Surrogate-model predictions

2H-WSe2 (P63/mmc), Ca on W's site next to interstitial Na
functional: surrogate HSE06 hybrid DFT
E_bind for Ca_W[0] + Na_i[1+] -> (Ca_W–Na_i)[1+] (positive means attraction): 0.38 eV